Estimated by a model fitted to DFT

crystal, case, method, remark, result
Al2O3, "Cu_Al with a neighbouring V_Al, q = -4, corundum", surrogate r2SCAN, -, diffusion barrier 2.28 eV
rock-salt MgO, Li in place of one Mg atom beside Ag on the Mg site, ML-predicted HSE06, shallow levels aren't counted, ε(0/-1) above the valence band maximum 1.16 eV
zinc-blende SiGe, "extra Ni atom between lattice sites directly beside Cu at an interstitial site, an ordered alloy", ML-HSE06, shallow levels aren't counted, +1/-1 thermodynamic level (from VBM) 0.93 eV
rhombohedral LaAlO3, nearest-neighbor pair of tantalum replacing an aluminum atom and substitutional indium on the aluminum sublattice, estimated HSE06, -, reaction energy gain for In_Al(0) + Ta_Al(+1) → In_Al–Ta_Al(+1) 0.11 eV